Estimates for ideal, clean interfaces

With ML-r2SCAN+rVV10, we obtain for the trigonal SiO2(10-10)/pyrochlore Lu2Sn2O7(110) interface a work of separation of 2.12 J/m².
Calculations on Zr(0001) on CaF2(110) (fluorite structure) with ML-r2SCAN+rVV10 (remark: this method failed a lab check: a work of adhesion's change between two substrates) yield a work of separation of 1.05 J/m².
With ML-r2SCAN+rVV10, we obtain for the cubic Laves phase PrPt2(100)/trigonal SiTe2(01-11) interface a work of separation of 2.23 J/m².
Calculations on the hexagonal NbAu2(11-20)/fcc Au(111) interface with ML-r2SCAN+rVV10 yield a work of separation of 2.98 J/m².
With ML-r2SCAN+rVV10, we obtain for Fd-3m Si(110) on R-3c Fe2O3(01-12) a work of separation of 2.13 J/m².
Calculations on the tetragonal Ni2B(110)/cubic TiN(100) interface with ML-r2SCAN+rVV10 yield a work of separation of 2.69 J/m².
With ML-r2SCAN+rVV10, we obtain for the rhombohedral NiS(02-21)/β-Ta2N(10-10) interface a work of separation of 3.25 J/m².
With ML-r2SCAN+rVV10, we obtain for the tetragonal MoSi2(001)/trigonal Sb2Te(0001) interface a work of separation of 0.89 J/m².
With ML-r2SCAN+rVV10, we obtain for the ZrSi2-type HfGe2(010)/tetragonal PrOBr(001) interface (remark: this method failed a lab check: work of separation) a work of separation of 0.37 J/m².
Calculations on the CsCl-type HoHg(100)/cubic CaS(100) interface with ML-r2SCAN+rVV10 (remark: this method failed a lab check: work of separation) yield a work of separation of 1 J/m².
Calculations on the rhombohedral Ni3Se2(01-12)/bcc Nb(110) interface with ML-r2SCAN+rVV10 yield a work of separation of 2.98 J/m².
With ML-r2SCAN+rVV10, we obtain for the tetragonal Ta2Se(001)/α-CdP2(100) interface (remark: this method failed a lab check: work of separation) a work of separation of 0.41 J/m².
Calculations on the cubic Pd3Sn(110)/fcc Pt(110) interface with ML-r2SCAN+rVV10 yield a work of separation of 4.38 J/m².
Calculations on C2/c Cu6Sn5(001) on Pnma BaI2(100) with ML-r2SCAN+rVV10 (remark: this method failed a lab check: work of separation) yield a work of separation of 0.43 J/m².
Calculations on the half-Heusler LiZnN(110)/tetragonal KAlF4(001) interface with ML-r2SCAN+rVV10 yield a work of separation of 0.5 J/m².
With ML-r2SCAN+rVV10, we obtain for P-3m1 MgBe2N2(10-11) on C2/c SrAl4O7(100) a work of separation of 0.74 J/m².
Calculations on the Li(110)/LiGaO2(100) (β-NaFeO2 type) interface with ML-r2SCAN+rVV10 (remark: this method failed a lab check: a work of adhesion's change between two substrates) yield a work of separation of 2.15 J/m².
Calculations on the cubic LaPt2(111)/cubic TmMg(110) interface with ML-r2SCAN+rVV10 yield a work of separation of 2.68 J/m².
With ML-r2SCAN+rVV10, we obtain for the cubic ScPd3(111)/bcc Ta(111) interface a work of separation of 4.05 J/m².
With ML-r2SCAN+rVV10, we obtain for Im-3m W(110) on Pna21 ZnGeN2(010) (remark: this method failed a lab check: work of separation) a work of separation of 3.27 J/m².
With ML-r2SCAN+rVV10, we obtain for I41md NbAs(101) on Pbcn Mo2C(101) a work of separation of 3.94 J/m².
With ML-r2SCAN+rVV10, we obtain for the cubic LaPd3(111)/cubic RuAl(100) interface a work of separation of 3.46 J/m².
With ML-r2SCAN+rVV10, we obtain for P6/mmm VB2(10-12) on Fd-3m LiGa(110) a work of separation of 2.77 J/m².
Calculations on the tetragonal ZnSnAs2(100)/tetragonal Bi2OS2(001) interface with ML-r2SCAN+rVV10 yield a work of separation of 0.53 J/m².
Calculations on the fcc Ag(110)/cubic Nb3Al2C(110) interface with ML-r2SCAN+rVV10 yield a work of separation of 2.8 J/m².
With ML-r2SCAN+rVV10, we obtain for Fm-3m Cs2GeF6(111) on F-43m BP(111)B a work of separation of 0.22 J/m².
Calculations on the tetragonal TiAl3(001)/tetragonal Pd4S(110) interface with ML-r2SCAN+rVV10 yield a work of separation of 4.58 J/m².
With ML-r2SCAN+rVV10, we obtain for the tetragonal SnO2(100)/trigonal ThCu2P2(0001) interface a work of separation of 0.69 J/m².
With ML-r2SCAN+rVV10, we obtain for the hexagonal Zn(0001)/zircon-type NbBO4(110) interface (remark: this method failed a lab check: work of separation) a work of separation of 0.55 J/m².
With ML-r2SCAN+rVV10, we obtain for the Fe(110)/RuO2(101) (rutile type) interface (remark: this method has passed no lab check, and failed one on pairs that react) a work of separation of 3.77 J/m².
With ML-r2SCAN+rVV10, we obtain for the cubic LaS(100)/cubic AgBr(110) interface (remark: this method failed a lab check: work of separation) a work of separation of 1.06 J/m².
With ML-r2SCAN+rVV10, we obtain for the hexagonal Ti3Se4(10-10)/body-centered tetragonal In(110) interface a work of separation of 1.12 J/m².